Surrogate-model predictions

{"formula": "4H-SiC", "sg": "P63mc", "case": "F_i interstitial next to an extra, interstitial Fe atom", "xc": "ML-predicted HSE06", "remark": "shallow levels aren't counted", "ε(+2/+1) referenced to the valence band edge [eV]": 0.17}
{"formula": "monoclinic HfO2", "case": "Sc_Hf substitutional defect immediately neighbouring a single Cu atom replacing Hf", "xc": "estimated HSE06", "remark": "shallow levels aren't counted", "energy of the -3/-4 transition above the valence band top [eV]": 3.42}